Estimates only: a machine-learned model predicted what each named method would give, and no value below is a calculation or measurement. Some random noise has been added.

The short answer is that the surrogate r2SCAN film-substrate work of separation (including relaxation, with the impurity remaining on the surface where it is more stable) for an overlayer of CuPd(110) on zircon-type YVO₄(100) with Ti at 7.9 atoms per nm² at the buried interface (remark: not checked against measurements) is 2.0 J/m².
For Be(0001) on aluminium diboride-type YB₂(101̄1) with a sheet density of 7.6e14 H atoms per cm² between them (remark: not checked against measurements), the surrogate r2SCAN interfacial work of separation (both surfaces relaxed, impurity retained by the one that binds it more strongly) is 0.73 J/m².
The surrogate HSE06 result for the Eb for neutral defects (> 0 is attractive) of a pair made of Si replacing Mo and F replacing S in molybdenite (MoS2) (P63/mmc, no. 194) is 2.15 eV.
The short answer is that the surrogate HSE06 defect-pair binding energy (all species neutral, positive for attraction) for the Cr-on-Te substitution and one W atom adsorbed on the sheet in adjacent positions in the 1L-MoTe₂ lattice is 0.8 eV.
Surrogate HSE06 | a complex of a F dopant on an O site and the vanadium interstitial in rutile (TiO₂) | binding energy Eb (positive means attraction) for neutral pair from neutral constituents | -0.5 eV
Q: What is the surrogate r2SCAN+rVV10 interfacial work of separation (both surfaces relaxed, impurity retained by the one that binds it more strongly) for the TiN(001)/Mo-terminated A15-type Mo₃Si(110) interface with H at a coverage of 0.08 ML (remark: this method has passed no lab check, and failed one on pairs that react)? A: 2.42 J/m².
For the pair binding energy (neutral defects, positive = bound) of interstitial Na next to interstitial O in zinc-blende GaSb (F-43m), surrogate HSE06 yields 0.67 eV.
Applied to one Pt atom in an interstitial position added to a monovacancy with four Sb substituted in its first shell in Si-I, surrogate HSE06 gives the interstitial detachment energy (cost of moving the added interstitial far from the cluster, all species neutral) as 1.2 eV.
Estimated vacancy-dopant cluster binding energy (amount by which the neutral cluster lies below all its isolated neutral parts) for the PSnV cluster in diamond-cubic germanium (surrogate HSE06): 2.09 eV.
For a Br–Cu defect pair (Br_Ge–Cu_Ge) in diamond-cubic Ge, the pair binding energy for neutral defects (positive means attraction) at the surrogate HSE06 level of theory is 1.89 eV.
For reference, the surrogate r2SCAN+rVV10 impurity-modified work of separation for an overlayer of W(110) on Mn5Si3-type Ti₅Si₃(101̄0) with C at 0.32 monolayer coverage at the buried interface (remark: this method has passed no lab check, and failed one on pairs that react) is 5.01 J/m².
Density functional theory with surrogate r2SCAN+rVV10 puts the relaxed separation energy per unit area for a layer of Pd(111) on a substrate of Ti-terminated aluminium diboride-type TiB₂(0001) with 5.4e14 atoms/cm² of F sandwiched between them (remark: this method has passed no lab check, and failed one on pairs that react) at 2.6 J/m².
